ML-r2SCAN meta-GGA gives tetragonal RbBa3NiO8 (space group #88) a density of 5.39 g/cm³.
ML-DD-r2SCANH with spin-orbit coupling predicts that orthorhombic Cu2CdSiSe4 (space group #31) has an excess of the least direct gap over the band gap by DD-r2SCANH of 0.000 eV.